crystal & symmetry & method & r²SCAN bandgap including SOC [eV] \\
\hline
Ba3LaGaO6 & R-3c & ML-r2SCAN + spin-orbit coupling & 3.78 \\
CsInTe2 & I-42d & ML-r2SCAN + spin-orbit coupling & 1.58 \\
Li4LaScO6 & C2, No. 5 & ML-r2SCAN + spin-orbit coupling & 2.19 \\
KHg3F7 & C2/m, No. 12 & ML-r2SCAN + spin-orbit coupling & 1.56 \\
C22Cl12F8N6HgO2 & P-1 & ML-r2SCAN + spin-orbit coupling & 2.51 \\
C18H14P4O6Ca & P-1, No. 2 & ML-r2SCAN + spin-orbit coupling & 3.80 \\
KHClBr & Pm, No. 6 & ML-r2SCAN + spin-orbit coupling & 5.44 \\
TiAs2O6F2 & P-3, No. 147 & ML-r2SCAN + spin-orbit coupling & 3.66 \\